{"formula": "NaMg10In5O18", "sg": "Pnma", "xc": "ML-HSE06 with spin-orbit coupling where it matters, over all directions", "m_e* [m0]": 0.35}
{"formula": "CdK2GeBr6", "sg": "#146", "xc": "ML-r²SCAN+rVV10", "predicted band-gap energy [eV]": 2.07}
{"formula": "Ag7GaICl7", "sg": "#194", "xc": "ML-r2SCAN meta-GGA", "modulus of elasticity in shear [GPa]": 6.5}
{"formula": "ordered HfSe1.5S1.5", "sg": "#6", "xc": "ML-r²SCAN+rVV10", "compression modulus [GPa]": 38.7}
{"formula": "ScZr2N3", "sg": "P-3m1", "case": "(0001) surface", "xc": "ML-r2SCAN meta-GGA", "hydrogen adsorption energy calculated with the r²SCAN functional [eV]": -1.39}
{"formula": "PdRh2Mg3", "sg": "#123", "xc": "ML-r2SCAN meta-GGA", "compression modulus [GPa]": 118}
{"formula": "Ti2Hf3Si3(0001) surface", "sg": "#193", "xc": "ML-RPBE", "DFT (RPBE) adsorption energy for S* [eV]": -3.45}
{"formula": "La2Zn2Sn", "sg": "Cmmm", "xc": "ML-r2SCAN meta-GGA", "predicted band-gap energy [eV]": 0.00}
{"formula": "I-42m Cu2ZnGeS4(110) on Pnma BeAl2O4(100)", "xc": "ML-r²SCAN+rVV10", "remark": "this method failed a lab check", "W_sep [J m⁻²]": 1.10}
{"formula": "a-Sn23Ge10.3O66.7", "xc": "ML-r²SCAN+rVV10", "remark": "a learned potential made the glass", "material density [g/cm^3]": 5.87}
{"formula": "GaDy8CrS10", "sg": "#2", "xc": "ML-r2SCAN meta-GGA", "compression modulus [GPa]": 73}
{"formula": "ScZn contact on AlGaN2(000-1)", "xc": "ML-r²SCAN with HSE06 band edges", "remark": "this method failed a lab check", "E_c − E_F at the interface [eV]": 1.32}
{"formula": "a-Si–Sc–O–N (31.9 at.% Si, 3.9 at.% Sc, 53.3 at.% O and 10.9 at.% N)", "xc": "an ML model of a learned potential", "mass density ρ_m [g/cm^3]": 2.50}
{"formula": "CrHfO5", "sg": "#9", "xc": "ML-r2SCAN meta-GGA", "m_e* [m0]": 2.50}
{"formula": "Cu9Be3Rb8Se16(123) surface", "sg": "#72", "xc": "ML-r²SCAN+rVV10", "E_surf [J m⁻²]": 0.36}
{"formula": "P63/mmc Co(0001) on Cc Cu2SnS3(010)", "xc": "ML-r²SCAN+rVV10 with HSE06 band edges", "remark": "this method failed a lab check", "E_c − E_F at the interface [eV]": -0.18}